About these data: all values are estimated by a machine-learned model of the named method and are neither calculated nor measured. Some random noise has been added.

Note on the Al(001)/rock salt-type LiF(001) interface with P at a coverage of 0.22 ML (remark: this method failed a lab check: a work of adhesion's change between two substrates): relaxed adhesion energy (work per area to split the interface, minimized over which surface keeps the impurity) with ML-r2SCAN+rVV10 is about 0.1 J/m².
In ML-HSE06, the binding energy (cost of moving the two defects far apart, all species neutral) associated with the Cu_i defect next to Re occupying one Sr site in tetragonal SrTiO3 is 2.4 eV.
We consider the In-on-Ge substitution sitting between the BaSi (relaxed from COD 2311051) film and the Ge(111) surface (remark: an idealized interface), for which the ML-r2SCAN interface segregation energy (referenced to the dopant inside the semiconductor, negative if the best interface site attracts it) is about -0.84 eV.
Going by ML-HSE06, the association energy (energy released on pairing, with all species neutral) for the nearest-neighbour pair of one Ta atom in an interstitial position and the Zn_i defect in rutile TiO2 should be about -0.8 eV.
The ML-r2SCAN result for the work of adhesion (energy per area to part the interface into relaxed surfaces, leaving the impurity where the energy is lower) of Ni(001)/SrF2(111) (fluorite structure) with S at 3/4 monolayer coverage between film and substrate (remark: not checked against measurements) is 0.1 J/m².
We report the ML-r2SCAN+rVV10 relaxed work of separation (impurity left on the energetically preferred surface) for Co(0001) on TaN(110) (rock salt structure) with 9.2 atoms/nm² of O trapped beneath the film (remark: this method has passed no lab check, and failed one on pairs that react) as 1.3 J/m².
